Zn$_{5}$Cu$_{6}$Si in P2/m
functional: ML-r²SCAN
max. plasma freq.: 7.84 eV

Ni$_{2}$Co$_{2}$Zr$_{7}$TbB$_{4}$ in P3
functional: ML-r²SCAN
bulk resistivity × electron mean free path: 30.4 ×10⁻¹⁶ Ω m²

Mn$_{5}$Se in Cmmm
functional: ML-r²SCAN
colour parameter L*: 73.2

K2InThCl8 in P-1
functional: ML-r2SCAN+U+rVV10 shifted to the HSE06 gap
refractive index at 589 nm: 1.79